Surrogate-model predictions

Q: What does ML-hybrid DFT (HSE06) give for a vacancy of Ga next to interstitial N in wurtzite GaN (space group P63mc)?
A: The binding energy (positive if they attract) (Fermi level at the valence band's top) is 3.54 eV.

Task: estimate the surrogate DFT (r2SCAN) result for C-vacancy-assisted migration of C-site As in C1 Si1 (space group P63mc) (4H, q=+2).
Answer: migration barrier 5.38 eV

Task: estimate the ML-predicted hybrid DFT (HSE06) result for a nearest-neighbor S_Si–Cr_i pair in Si-I (remark: shallow levels aren't counted).
Answer: transition level above valence band (+2/+1) 0.1 eV

Q: What does ML-estimated hybrid DFT (HSE06) give for a nearest-neighbor Nb_Hf–P_O pair in monoclinic HfO2?
A: The binding energy (positive if they attract) (Nb_Hf(+1) + P_O(-1) → Nb_Hf–P_O(0)) is 0.91 eV.

Q: What does ML-hybrid DFT (HSE06) give for Ag migration by the vacancy mechanism in Al2O3 (space group C2/m) (θ-phase, on Al's site, paired with a vacancy of Al, charge -4)?
A: The migration barrier is 2.36 eV.

Q: What does ML-predicted DFT (r2SCAN) give for interstitial vanadium diffusion in Cu2 O1 (space group Pn-3m) (cuprite, q=+2)?
A: The migration barrier is 0.73 eV.

Q: What does ML-predicted hybrid DFT (HSE06) give for Nb on Zr's site next to interstitial K in monoclinic ZrO2 (space group P21/c)?
A: The binding energy (positive if they attract) (Nb_Zr(0) + K_i(+1) → Nb_Zr–K_i(+1)) is 0.18 eV.

Task: estimate the ML-estimated hybrid DFT (HSE06) result for Na on Si's site next to interstitial F in α-quartz SiO2 (space group P3221) (remark: shallow levels aren't counted).
Answer: transition level above valence band (-2/-3) 4.45 eV

Task: estimate the surrogate DFT (r2SCAN) result for Se migration by the interstitial mechanism in SiGe (space group F-43m) (ordered zinc-blende, charge +1).
Answer: migration barrier 1.34 eV

Task: estimate the ML-predicted hybrid DFT (HSE06) result for a nearest-neighbor La_Zr–Zr_Hf pair in Hf1 O4 Zr1 (space group Pc) (compositionally ordered alloy).
Answer: binding energy (positive if they attract) (La_Zr(-1) + Zr_Hf(0) → La_Zr–Zr_Hf(-1)) 0.06 eV

Q: What does ML-predicted hybrid DFT (HSE06) give for a nearest-neighbor P_Sn–Zn_Sn pair in tetragonal rutile SnO2 (remark: shallow levels aren't counted)?
A: The transition level above valence band (+2/+1) is 0.18 eV.

Q: What does ML-estimated hybrid DFT (HSE06) give for a nearest-neighbor Cl_O–Fe_i pair in zincite (ZnO)?
A: The binding energy (positive if they attract) (between neutral defects) is -0.14 eV.

Q: What does ML-hybrid DFT (HSE06) give for a nearest-neighbor Si_B–Fe_i pair in h-BN (remark: shallow levels aren't counted)?
A: The transition level above valence band (0/-1) is 4.44 eV.

Task: estimate the surrogate hybrid DFT (HSE06) result for C-vacancy-assisted migration of C-site S in C (space group Fd-3m) (diamond-cubic, q=+2).
Answer: migration barrier 7.97 eV

Task: estimate the ML-predicted DFT (r2SCAN) result for Lu_i diffusion in In2 O3 (space group Ia-3) (bixbyite, q=+3).
Answer: migration barrier 1.89 eV

Q: What does ML-estimated hybrid DFT (HSE06) give for a nearest-neighbor S_Ge–Ta_Ge pair in alpha-Ge (remark: shallow levels aren't counted)?
A: The transition level above valence band (+1/-1) is 0.7 eV.